Learned estimates of DFT results:

Ga7Te10 in R32, Au on Te's site / an ML model of the study of a defect (r²SCAN+rVV10, against HSE06's band edges) (remark: further charges may be stable) / mid-gap defect formation energy in the most favourable chemical-potential limit 1.23 eV